Values estimated by a neural network for real and hypothetical materials (not first-principles results):

When a film of SrZnO₂(001) on CoGa₃(001) is calculated with ML-r2SCAN+rVV10 (remark: this method failed a lab check), the ideal work of separation is 1.61 J m-2.
We ran ML-r2SCAN+rVV10 on a film of Mo₂B(101) on PrMg(111) (remark: this method failed a lab check) and found that its ideal work of separation is 3.30 J m-2.
When a film of HfC(100) on ZnSb(001) is calculated with ML-r2SCAN+rVV10 (remark: this method failed a lab check), the ideal work of separation is 1.01 J m-2.
When a film of Pd₂Si(10-10) on Ca₃Ti₂O₇(100) is calculated with ML-r2SCAN+rVV10 (remark: this method failed a lab check), the ideal work of separation is 1.33 J m-2.
We ran ML-r2SCAN+rVV10 on a film of ZrNi₃(10-10) on TeO₃(01-12) (remark: this method failed a lab check) and found that its ideal work of separation is 5.71 J m-2.
When a film of AgScO₂(0001) on ScPtSb(110) is calculated with ML-r2SCAN+rVV10 (remark: this method failed a lab check), the ideal work of separation is 2.04 J m-2.
We ran ML-r2SCAN+rVV10 on a film of PbClF(001) on BaSi₂O₅(100) (remark: this method failed a lab check) and found that its ideal work of separation is 0.20 J m-2.
We ran ML-r2SCAN+rVV10 on a film of PtGe₂(010) on TiC(100) (remark: this method failed a lab check) and found that its ideal work of separation is 1.85 J m-2.